Machine-learning estimates, not calculations

formula	space group	system	theory	remark	result
alpha-Al2O3	R-3c	Fe on Al's site next to a vacancy of Al	surrogate HSE06 hybrid DFT	-	binding energy (positive if they attract) (Fe_Al(+1) + v_Al(+1) → Fe_Al–v_Al(+2)) 0.4 eV
monoclinic hafnium(IV) oxide	No. 14	C_O–Crᵢ	ML-HSE06 hybrid DFT	shallow levels aren't counted	transition level below conduction band (+1/0) 2.74 eV